Task: estimate the ML-r²SCAN, quasi-harmonic to first order result for ordered Na$_{0.5}$Li$_{0.5}$N (Pnma).
Answer: mean linear thermal expansion coefficient at 300 K from r2SCAN 30.3 ppm/°C

Q: What does ML-r2SCAN give for InAlWO6 (P-31c) (remark: without LO-TO splitting)?
A: The highest optical phonon frequency at Γ is 840 cm^-1.

Task: estimate the ML-HSE06 + SOC result for the In$_{0.3125}$Ga$_{0.6875}$As$_{0.25}$Sb$_{0.75}$–Al$_{x}$Ga$_{1-x}$Sb (x = 0.1875) heterointerface grown on InAs(001) (remark: this method failed a lab check).
Answer: ΔE$_{v}$ (In$_{0.3125}$Ga$_{0.6875}$As$_{0.25}$Sb$_{0.75}$ relative to Al$_{0.1875}$Ga$_{0.8125}$Sb) 0.01 eV

Q: What does ML-r²SCAN+rVV10 give for monolayer BiOCl on AuAl2(111)?
A: The unrelaxed separation energy per unit area is 0.35 J/m2.